Neural-network predictions for real and hypothetical materials

Task: estimate the ML-DFT-HSE06 result for Al10Si2O19(12-30) surface (#176) (from the bulk band edges).
Answer: ionization potential 8.7 eV

Q: What does ML-r2SCAN+rVV10 give for a-(Al2O3)0.462(ZrO2)0.485(Bi2O3)0.053 (remark: a learned potential made the glass)?
A: The energy of formation from the elements is -3.3 eV per atom.

Q: What does ML-DFT-HSE06 give for C4H11AuBIN2 (#2)?
A: The predicted bandgap is 3.7 eV.

Q: What does ML-DFT-r2SCAN give for Mo3H6C2(01-12) surface (#167)?
A: The γ_surf is 0.7 J m⁻².

Q: What does ML-DFT-r2SCAN give for VZn3 on BeTe(001)?
A: The interfacial energy per unit area (γ_int) is 0.9 J m⁻².

Task: estimate the ML-r2SCAN+rVV10 result for cubic K2PdCl6(110) on hexagonal MoTe2(0001) (remark: this method failed a lab check).
Answer: separation work 0.3 J m⁻²

Q: What does ML-r2SCAN+rVV10 give for K4SnS4 (#114) (at 300 kelvin)?
A: The κL (isotopically pure) is 0.8 W/(m·K).

Task: estimate the ML-DFT-r2SCAN result for the (001) surface of Ni4Cd2Ga3 (I4/mmm).
Answer: γ_surf 0.7 J m⁻²

Q: What does ML-DFT-r2SCAN give for a-Si0.51Al0.44Ta0.05O1.523N0.188 (remark: a learned potential made the glass)?
A: The predicted electronic band gap taking tail states into account is 3.6 eV.

Task: estimate the ML model of a learned potential result for a-(SiO2)0.859(Ta2O5)0.047(TiO2)0.094.
Answer: dens. 2.7 g cm⁻³

Q: What does ML-DFT-r2SCAN give for CH4N2S(010) surface (#62)?
A: The γ_surf is 0.1 J m⁻².

Q: What does ML-DFT-r2SCAN give for Pt5Pd2(11-3) surface (#12)?
A: The work function Φ is 5.6 eV.

Q: What does ML-r2SCAN+rVV10 give for V_Cu (q = 0) in Li5Cu4Te4 (#87) (under copper-rich conditions)?
A: The energy of formation is -0.2 eV.

Task: estimate the ML-DFT-r2SCAN result for Ca3In2Si3 (#63).
Answer: predicted bandgap 0.0 eV

Q: What does ML-r2SCAN+rVV10 give for a dilute solid solution of molybdenum in Y (#166)?
A: The dissolution energy from the elemental solute is 1.5 eV.

Q: What does ML-r2SCAN+U+rVV10 give for FeRuBr6 (#8)?
A: The hole eff. mass is 4 m_e.

Task: estimate the ML-DFT-r2SCAN result for Ti3Al2Pb (Immm).
Answer: bulk modulus B 101 GPa

Task: estimate the ML-DFT-r2SCAN result for Rh3W on a ZrO2 substrate (remark: a learned potential made the glass; this method failed a lab check).
Answer: effective work function 4.5 eV

Task: estimate the ML-DFT-r2SCAN result for the (102) face of neodymium orthoferrite (NdFeO3) (from the bulk band edges) (remark: 4f levels left out).
Answer: ionization potential 5.7 eV

Q: What does ML-r2SCAN+rVV10 give for Na2Pb3NpSe6 (#12)?
A: The isotopically pure average lattice thermal conductivity at 300 K (r2SCAN, BTE) is 1.0 W/(m·K).

Q: What does ML-DFT-HSE06 give for Be2SO4 (#13)?
A: The ion-clamped dielectric constant is 2.7.

Task: estimate the ML-DFT-r2SCAN result for CoCrO3 (#161).
Answer: shear modulus 133 GPa

Task: estimate the ML-DFT-r2SCAN result for Zr5Si3 on 3C-SiC(001).
Answer: interfacial energy per unit area (γ_int) 2.0 J m⁻²

Q: What does ML-HSE06 + SOC give for the interface of HgxCd1−xSe (x = 0.1875) with InxAl1−xSb (x = 0.4375), (001) orientation, at the in-plane lattice constant of GaSb (remark: this method failed a lab check)?
A: The ΔEc (In0.4375Al0.5625Sb relative to Hg0.1875Cd0.8125Se) is 1.3 eV.

Q: What does ML-DFT-HSE06 give for K4FeTe3 (#12)?
A: The ion-clamped dielectric constant is 4.0.

Task: estimate the ML-DFT-r2SCAN result for KBiF4(102) surface (#141) (from the bulk band edges).
Answer: ionization potential 7.2 eV

Q: What does ML-HSE06 + SOC give for In0.1875Al0.125Ga0.6875As/AlAs on Al0.6875Ga0.3125As(001) (remark: this method failed a lab check)?
A: The ΔEc (AlAs relative to In0.1875Al0.125Ga0.6875As) is 0.2 eV.

Task: estimate the ML-r2SCAN+rVV10 result for La6H6NO6PFe (#11).
Answer: electron effective mass m* 4 m_e

Q: What does ML-DFT-r2SCAN give for ZnAl2 (#225)?
A: The direction-averaged coefficient of linear thermal expansion (CLTE) at 300 K is 18 ×10⁻⁶ K⁻¹.

Task: estimate the ML-DFT-HSE06 result for the (100) surface of CsRbTaCl5O (P-1) (from the bulk band edges).
Answer: ionization potential 7.4 eV

Q: What does ML-DFT-r2SCAN give for V9O21(TaO4) (#82)?
A: The electron effective mass m* is 1.5 m_e.

Q: What does ML-r2SCAN+rVV10 give for anti-ThCr2Si2-type La2BiO2(103) on monoclinic Ga2O3(100), coincidence cell 2 (remark: this method failed a lab check)?
A: The separation work is 1.0 J m⁻².